These calculated values have been blurred a little, so none is exact

α-quartz SiO2, Sn atom occupying a Si site next to a Cu interstitial / approximate HSE06 / +2/+1 thermodynamic level below the CBM 6.48 eV